Machine-learning estimates, not calculations

surrogate r²SCAN+rVV10 gives C2/m Ni3Sn4(001) on P63/mmc Mg(10-10) a work of separation of 1.65 J/m².
surrogate r²SCAN+rVV10 gives Fm3̄m palladium(111) on R3̄c Ba₃W₂O₉(011̄2) (remark: this method failed a lab check: work of separation) a work of separation of 0.79 J/m².
surrogate r²SCAN+rVV10 gives C2/m Pt₃Si(111̄) on P6₃/mmc lanthanum(0001) a work of separation of 3.84 J/m².
surrogate r²SCAN+rVV10 gives Cmce gallium(111) on P6₃/mmc osmium(101̄1) a work of separation of 4.15 J/m².